Learned estimates of DFT results (not calculations):

Hg$_{2}$CdZnS$_{4}$ (I4mm) by ML-r²SCAN → polaron effective mass m$_{p}$* (holes) 0.79 m_0